Estimates from a network trained on simulations for materials that may not exist.

compound, symmetry, functional, bulk modulus B_0 [GPa]
HgO₄₀Si₈Zn₁₅, P1, ML-r²SCAN, 89